These notes report only estimates from a machine-learned model of what the named methods would give, not calculations or measurements. Some random noise has been added.

For the Eb (neutral pair from neutral constituents, energy released on pairing) for a defect pair of substitutional Cl and a Co interstitial defect (Cl(Ge)–Co(i)) in diamond-cubic Ge, the ML-predicted HSE06 value is 2.00 eV.
System: the Mn_i–Sn_Ge center in diamond-cubic germanium; functional: ML-predicted HSE06; pair binding energy for neutral defects (positive if bound): about 0.4 eV.
Q: What is the ML-predicted HSE06 E<sub>bind</sub> (neutral defects, > 0 is attractive) for the Pd<sub>i</sub>–Ta<sub>i</sub> complex in elemental silicon? A: 0.5 eV.
The predicted E_b for neutral defects (positive if bound) for W at an interstitial site neighboring W at an interstitial site in diamond-cubic Ge (Fd-3m), using ML-predicted HSE06, is about 1.8 eV.
What does ML-predicted HSE06 give for the binding energy of the complex (> 0 is attractive) for neutral pair from neutral constituents of Ba on Ge's site next to interstitial Ta in diamond-cubic Ge (Fd-3m)? 2.69 eV.
Within the ML-predicted HSE06 approximation, the sequential binding energy (energy with which the preformed neutral cluster holds one further neutral interstitial) for the dopant-decorated vacancy Sb2V in Si with an interstitial Sc atom attached takes the value about 2.14 eV.
The binding energy of the added interstitial that ML-predicted HSE06 assigns to the Ga2V complex in diamond-cubic germanium (Fd-3m, #227) with one O atom in an interstitial position attached (remark: all defects neutral) is about 2.8 eV.
With the ML-predicted HSE06 functional, the E_b (isolated defects minus complex) for neutral defects for a palladium atom occupying a germanium lattice site complexed with an interstitial chromium atom in zinc-blende SiGe (No. 216, alloy in an ordered configuration) works out to 1.7 eV.
For the binding energy (positive if they attract) (between neutral defects) of a Sc–Nb defect pair (Sc$_\text{i}$–Nb$_\text{Ge}$) in zinc-blende Si$_{0.5}$Ge$_{0.5}$ (F$\bar{4}$3m, no. 216, alloy with ordered site occupancy), ML-predicted HSE06 yields about 1.6 eV.
What does ML-predicted HSE06 give for the E_bind (neutral pair from neutral constituents, positive = bound) of a pair made of a beryllium substitutional on germanium and a carbon substitutional on germanium in zinc blende Si₀.₅Ge₀.₅ (alloy with ordered site occupancy)? about 0.2 eV.
Applied to the N_i defect trapped by the Ga4V cluster in diamond-cubic germanium, ML-predicted HSE06 gives the attachment energy (one extra neutral interstitial joining a neutral cluster, positive if bound) as 4.86 eV.
The ML-predicted HSE06 data give the interstitial-to-cluster binding energy for the Bi4V cluster in diamond cubic Si after capturing one Ru atom in an interstitial position (remark: all defects neutral) as 0.6 eV.
The interstitial binding energy (relative to the existing neutral cluster and a distant neutral interstitial, positive if bound) for Zr at an interstitial site held at a vacancy decorated with four Al on adjacent substitutional sites in elemental silicon-I, according to ML-predicted HSE06, is 1.5 eV.
With the ML-predicted HSE06 functional, the neutral-interstitial binding energy for a monovacancy with four Bi substituted in its first shell in silicon with the Mn_i defect attached works out to about 0.78 eV.
The value we adopt for the ML-predicted HSE06 binding energy of the complex (> 0 is attractive) for neutral pair from neutral constituents of a complex of a H dopant on a Ge site and a Se dopant on a Ge site in zinc-blende SiGe (F-43m, an ordered alloy) is about 2.3 eV.
Method: ML-predicted HSE06; property: binding energy (positive if they attract) (between neutral defects); structure: an interstitial sulfur atom next to an interstitial vanadium atom in diamond-cubic Ge (Fd-3m); value: 1.26 eV.
In ML-predicted HSE06, the binding energy (positive if they attract) (between neutral defects) associated with a Re–Ta defect pair (Re<sub>Ge</sub>–Ta<sub>Si</sub>) in zinc-blende SiGe (chemically ordered alloy) is about 2.33 eV.
The binding energy (positive if they attract) (between neutral defects) that ML-predicted HSE06 assigns to the complex formed by substitutional B and substitutional Mg (B_Si–Mg_Si) in Si-I is about 0.77 eV.
